Machine-learning estimates, not calculations

bixbyite indium sesquioxide [#206], (N$_{O}$–Ti$_{In}$) defect complex by ML-predicted HSE (remark: shallow levels aren't counted) => transition level above valence band (+2/0) 1.52 eV
3C-carborundum, (Ge$_{C}$–P$_{C}$) defect complex by ML-HSE (remark: shallow levels aren't counted) => transition level above valence band (+2/+1) 0.04 eV
ferroelectric orthorhombic hafnium dioxide, (Sr$_{Hf}$–Cu$_{i}$) defect complex by estimated HSE (remark: shallow levels aren't counted) => transition level above valence band (+2/+1) 0.67 eV
hafnium zirconate [#7], (C$_{O}$–Se$_{O}$) defect complex, chemically ordered alloy by ML-HSE (remark: shallow levels aren't counted) => transition level above valence band (0/-2) 3.62 eV
β-gallia, (In$_{Ga}$–Cr$_{i}$) defect complex by ML-predicted HSE (remark: shallow levels aren't counted) => transition level above valence band (+3/+2) 1.33 eV
m-zirconium oxide, (Hf$_{Zr}$–Co$_{i}$) defect complex by ML-estimated HSE (remark: shallow levels aren't counted) => transition level above valence band (+2/+1) 2.68 eV